Machine-learning estimates, not calculations

formula & theory & remark & ideal work of separation [J/m²] \\
\hline
ThOSe(001)/ZnSiAs2(100) interface & estimated r2SCAN+rVV10 & - & 0.4 \\
I4/mmm In(001) on Cmcm LaRh(001) & estimated r2SCAN+rVV10 & - & 2.1 \\
PtSb(10-10)/AuSn(10-11) interface & estimated r2SCAN+rVV10 & - & 1.2 \\
Pr2O2Te(101)/TlInSe2(100) interface & estimated r2SCAN+rVV10 & - & 0.4 \\
P63/mmc RhTe(10-10) on Pnma ZrPtGe(001) & estimated r2SCAN+rVV10 & - & 1.5 \\
YPt3(110)/ZnAl2O4(110) interface & estimated r2SCAN+rVV10 & this method failed a lab check: work of separation & 2 \\
I4/mcm Mo5Ge3(100) on I4/m Nb4N5(100) & estimated r2SCAN+rVV10 & - & 2 \\
CrN(100)/CaAl4O7(11-1) interface & estimated r2SCAN+rVV10 & - & 2 \\
Pt2B(0001)/CaH2(001) interface & estimated r2SCAN+rVV10 & this method failed a lab check: work of separation & 1.9 \\
VTc(110)/Cu(111) interface & estimated r2SCAN+rVV10 & - & 3.9 \\
Pm-3m ScPt3(110) on P213 PdGa(110) & estimated r2SCAN+rVV10 & - & 4.1 \\
P-3m1 Ag2F(10-10) on Fm-3m ScS(100) & estimated r2SCAN+rVV10 & - & 2 \\